Rough figures, taken from calculations and perturbed at random

With approximate HSE06 hybrid DFT, we obtain for a gallium–sulfur defect pair (Ga_Si–S_O) in α-quartz O₂Si (P3₂21) (remark: Ga_Si–S_O(+3) has rearranged away from the named sites; Ga_Si–S_O(+3) may not be converged) a (+3/+2) level relative to the valence band maximum of 0.8 eV.